Output of a DFT surrogate for materials that may not exist (not calculations):

orthorhombic La6 Mg5 Pd1 (Cmmm) | ML-r²SCAN | incompressibility 37.7 GPa
triclinic Ba6 Br4 F2 Te3 (P1̄), F vacancy | ML-HSE (remark: further charges may be stable) | acceptor ionization energy (0/−1) 3.10 eV
cubic K1 N1 Zn1 (F4̄3m) | ML-r²SCAN | ε_inf 5.64
cubic F1 Sn3 Tl5 (I4̄3m) | ML-r²SCAN | ΔE_f -0.26 eV per atom
trigonal Cr4 N3 Ni2 Pt1 Tc2 (P31m) | ML-r²SCAN | ΔE_f -0.31 eV per atom
orthorhombic Na1 S3 Tl1 (Cmc2₁) | ML-r²SCAN | hole mass 1.20 m_0
largely disordered HfTi/a-HfO₂ interface | ML-r²SCAN (remark: a learned potential made the glass; this method failed a lab check) | effective gate work function φ_m,eff 3.58 eV
a-Ge₂₈Te₁₁S₆₁ | ML-HSE (remark: a learned potential made the glass) | predicted band gap (tail states excluded) 2.60 eV
a-(Ta₂O₅)₀.₃₀₇(TiO₂)₀.₃₂₇(WO₃)₀.₂₀₉(ZrO₂)₀.₁₅₇ | ML-r²SCAN with HSE06's shift (remark: a learned potential made the glass; this method failed a lab check) | predicted Tauc gap energy E_T 4.20 eV
ilmenite-structured MgTiO₃(0001)–Ir(001) interface | ML-r²SCAN+rVV10 (remark: this method failed a lab check) | separation work 0.97 J/m^2
Sm3InFe2Cu6O15 (R32) | ML-r²SCAN | ΔE_f -1.82 eV per atom
monoclinic As1 Sc1 Se3 (P2₁/m), (001) slab, from the bulk band edges | ML-HSE | VBM depth below vacuum 5.83 eV